# Properties predicted by machine learning for materials that may not exist

At the ML-r2SCAN+rVV10 level, 1L PbI2/ZrSiTe shows an unrelaxed separation energy per unit area of 0.19 J/m². At the ML-r2SCAN+rVV10 level, BaTcPtIO6 (C2) shows an electron band mass of 4.8 m_0. According to ML-GGA-PBEsol, Sr2PdSn6 (P-3m1) has a rigidity modulus of 18.7 GPa. According to ML-r2SCAN+rVV10, Zr–Si–Al–O–N glass (29.6 at.% Zr, 3.1 at.% Si, 1.7 at.% Al, 61 at.% O and 4.6 at.% N) (remark: a learned potential made the glass) has a ΔE_f of -3.42 eV/atom. At the ML-r²SCAN level, Mn3Al3ZnGa3Pt5 (Imm2) shows a rigidity modulus of 43.3 GPa. At the ML-r²SCAN level, LaZr3Si8Rh4 (Pnma) shows a ħω_p of 2.34 eV. At the ML-r2SCAN+rVV10 with HSE06 band edges level, orthorhombic TaVO5 (100) contacted by orthorhombic NiGe (101) (remark: this method failed a lab check) shows a barrier height Φ_Bn of 0.08 eV. At the ML-r²SCAN level, LaGd2Bi3O9 (R3) shows a static dielectric constant ε_0 of 28.0. According to ML-r2SCAN+rVV10 with HSE06 band edges, P-6m2 ZrTe(11-20) on Fm-3m Li3Sb(110) (remark: this method failed a lab check) has a barrier height Φ_Bn of 0.47 eV. At the ML-r2SCAN+rVV10 level, AgV4Bi8 (Pm) shows a compression modulus of 53 GPa. At the ML-r2SCAN+rVV10 level, Pd2Se3 (C2/c) shows a ΔH_f of -0.25 eV/atom. According to ML-r2SCAN+rVV10, hexagonal V2GaC (0001) grown on orthorhombic BeSiN2 (010) (remark: this method failed a lab check) has a separation work of 3.39 J/m². At the ML-r2SCAN+rVV10 level, amorphous Ge33S46Te21 (remark: a learned potential made the glass) shows a gravimetric density of 3.68 g/cc. At the ML-r²SCAN level, BaTl2H4 (C2/m) shows a rigidity modulus of 9.2 GPa. According to ML-r2SCAN+rVV10, Ba2YRh3Mg4 (P-4m2) has a ΔH_f of -0.30 eV/atom. According to ML-r2SCAN+rVV10 with HSE06 band edges, the hexagonal LaBr3 (10-10)/cubic La2Hf2O7 (110) heterojunction has an E_v(film) - E_v(substrate) of -0.23 eV. According to ML-r²SCAN, YScNi2Sb2 (Pm) has a static dielectric constant ε_0 of 21.7. At the ML-r2SCAN+U+rVV10 and HSE06 level, MnTe2O5 (P4_2/nbc) shows a high-frequency dielectric constant ε_∞ of 3.98. According to ML-HSE06+SOC, the GaAs0.25Sb0.75/In0.5Al0.5As0.4375P0.5625 heterojunction on In0.375Ga0.625As(001) (remark: this method failed a lab check) has an E_v(first layer) - E_v(second layer) of 1.21 eV. At the ML-r²SCAN level, Sc at infinite dilution in Mo (molybdenum) shows a heat of solution with respect to the pure elemental solute of -0.13 eV. At the ML-r2SCAN on a learned potential's paths level, vanadium vacancy migration in MgNiVO(PO4)2 (Pnma) (ion charge: 3, path: the easiest) shows a migration energy of 2.55 eV. At the ML-r2SCAN with HSE06 band edges level, a RhPb2 contact on O-terminated diamond (110) (remark: this method failed a lab check) shows a barrier height Φ_Bn of 3.66 eV. At the ML-r²SCAN level, LaPO2(CMo2) (P3m1) shows a rigidity modulus of 82 GPa. According to ML-r2SCAN+rVV10, the LuSe3 homobilayer (remark: this method failed a lab check) has an interfacial work of separation of 0.385 J/m².